Surrogate-model predictions

compound; theory; remark; ideal work of separation [J/m^2]
PbBr₂(101) (Pnma)/Nb₂O₅(001) (C2/c) interface; surrogate r²SCAN+rVV10; -; 0.4
Fe(110) (Im3̄m)/MgB₂(101̄1) (P6/mmm) interface; surrogate r²SCAN+rVV10; -; 3.7
Ni(111) (Fm3̄m)/KBr(100) (Fm3̄m) interface; surrogate r²SCAN+rVV10; this method failed a lab check: work of separation; 0.4
NiSb(101̄0) (P6₃/mmc)/Pd₄Se(100) (P4̄2₁c) interface; surrogate r²SCAN+rVV10; -; 2.9
LaMg(110) (Pm3̄m)/Ta₂Se₃(101̄) (P2₁/m) interface; surrogate r²SCAN+rVV10; -; 1.5
Hf(0001) (P6₃/mmc)/InGaO₃(0001) (P6₃/mmc) interface; surrogate r²SCAN+rVV10; this method failed a lab check: work of separation; 4.6
Ti₂AlC(0001) (P6₃/mmc)/BaNb₇O₉(001) (P4/mmm) interface; surrogate r²SCAN+rVV10; -; 2.5
Fm-3m Li3Sb(100) on Pnma GeSe(100); surrogate r²SCAN+rVV10; -; 0.7
Nb(100) (Im3̄m)/Ba₂PCl(101̄4) (R3̄m) interface; surrogate r²SCAN+rVV10; this method failed a lab check: work of separation; 1.5
W(111) (Im3̄m)/NiSi₂(110) (Fm3̄m) interface; surrogate r²SCAN+rVV10; -; 4
Y₂C(0001) (R3̄m)/Ba₂ZnAs₂(010) (Ibam) interface; surrogate r²SCAN+rVV10; this method failed a lab check: work of separation; 0.9
Pm-3m NiAl(110) on P6/mmm YSi2(11-20); surrogate r²SCAN+rVV10; -; 2.1
PtSb(101̄1) (P6₃/mmc)/Ti₄O₅(100) (I4/m) interface; surrogate r²SCAN+rVV10; -; 2.9
I4/mmm HfH2(112) on Pbcn W2C(010); surrogate r²SCAN+rVV10; -; 3.8
HfS₃(001) (P2₁/m)/B(112̄0) (R3̄m) interface; surrogate r²SCAN+rVV10; -; 1.9
CoCr₂O₄(110) (Fd3̄m)/SiO₂(001) (P4₁2₁2) interface; surrogate r²SCAN+rVV10; -; 1.9
Lu₂Sn₂O₇(110) (Fd3̄m)/Sr₂SnS₄(010) (Ama2) interface; surrogate r²SCAN+rVV10; -; 0.8
Co(0001) (P6₃/mmc)/Sr₃P₂O₈(0001) (R3̄m) interface; surrogate r²SCAN+rVV10; this method failed a lab check: work of separation; 0.5
Cu₂O(110) (Pn3̄m)/Ba₂CaWO₆(112) (I4/m) interface; surrogate r²SCAN+rVV10; -; 1.2
MoB₂(101̄4)/TiN(001) interface; surrogate r²SCAN+rVV10; this method has passed no lab check, and failed one on pairs that react; 2.1
Fm-3m Pd(111) on Pm-3m TiRu(111); surrogate r²SCAN+rVV10; -; 4.8
R-3m PtCoO2(0001) on Cmcm TaB(010); surrogate r²SCAN+rVV10; -; 6.9
Fm-3m La(110) on P-62m TaN(10-11); surrogate r²SCAN+rVV10; -; 3
P63/mmc Cd(0001) on I4/mcm Nb5Ge3(101); surrogate r²SCAN+rVV10; -; 2.2
Gd₂BiO₂(103) (I4/mmm)/Hf₅Si₃(101̄1) (P6₃/mcm) interface; surrogate r²SCAN+rVV10; -; 2.3
Pnma NiSi(111) on R-3m Y2C(0001); surrogate r²SCAN+rVV10; -; 3.3
Sr₂Ru₃O₁₀(101̄) (C2/m)/NiSi₂(110) (Fm3̄m) interface; surrogate r²SCAN+rVV10; -; 2.9
Ge(100) (Fd3̄m)/Cu₃TaTe₄(100) (P4̄3m) interface; surrogate r²SCAN+rVV10; -; 0.8
BeO(0001)A (P6₃mc)/MgPdF₆(011̄2) (R3̄) interface; surrogate r²SCAN+rVV10; -; 0.7
Pm-3m HoHg(110) on Fm-3m Cu(110); surrogate r²SCAN+rVV10; -; 2.9
Cu₃Ge(001) (Pmmn)/Cr₅B₃(001) (I4/mcm) interface; surrogate r²SCAN+rVV10; -; 4.2
Tb₂O₂Te(103) (I4/mmm)/Bi₂O₂Te(103) (I4/mmm) interface; surrogate r²SCAN+rVV10; -; 1.3